Output of a DFT surrogate for possibly hypothetical materials (not simulated directly)

| crystal | theory | remark | unrelaxed work of adhesion [J/m^2] |
|---|---|---|---|
| crystalline NiW gate on a-ZrO2 | ML-DFT-r2SCAN | a learned potential made the glass | 3.09 |
| Zr3Pd on amorphous Al2O3 with 7 O/nm² between them | ML-DFT-r2SCAN | a learned potential made the glass | 2.93 |
| crystalline ZrPtN2 gate on a-ZrO2, interfacial oxygen 2 nm⁻² | ML-DFT-r2SCAN | a learned potential made the glass | 3.93 |
| largely disordered NbPt gate on a-Al2O3, interfacial oxygen 2 nm⁻² | ML-DFT-r2SCAN | a learned potential made the glass | 2.94 |
| crystalline AlNb on amorphous HfSiO4 with 2 O/nm² between them | ML-DFT-r2SCAN | a learned potential made the glass | 1.73 |
| La3V gate on a-HfO2 | ML-DFT-r2SCAN | a learned potential made the glass | 3.22 |
| crystalline Ti3HfN4 gate on a-HfO2, interfacial oxygen 2 nm⁻² | ML-DFT-r2SCAN | a learned potential made the glass | 3.53 |
| TaRe gate on a-Al2O3 | ML-DFT-r2SCAN | a learned potential made the glass | 2.92 |
| Bi3Ta gate on a-ZrO2 | ML-DFT-r2SCAN | a learned potential made the glass | 0.28 |
| Y3Ru gate on a-HfSiO4 | ML-DFT-r2SCAN | a learned potential made the glass | 2.72 |
| Ir3W gate on a-HfO2, interfacial oxygen 4.5 nm⁻² | ML-DFT-r2SCAN | a learned potential made the glass | 2.62 |
| crystalline TaIr gate on a-HfSiO4 | ML-DFT-r2SCAN | a learned potential made the glass | 2.48 |